## Ba0.5Sr0.5ZrO3/Ba0.5Ca0.5TiO3 on SrZrO3(001)
an ML model of a dielectric-dependent hybrid with spin–orbit coupling results
remark: this method failed a lab check
electron barrier from the first layer into the second: -1.62 eV

## Bi₂AuTe₅ (space group R3̄m, no. 166)
ML-r²SCAN results
plasma frequency: 5.05 eV

## amorphous Ge86Ti14 oxynitride with 30% N
ML-HSE06 results
remark: a learned potential made the glass
estimated gap with tail states: 3.24 eV

## amorphous Si₂₁.₅Al₁₀.₉Mg₄O₆₃.₅
ML-r²SCAN results
remark: a learned potential made the glass
formation energy: -2.97 eV/atom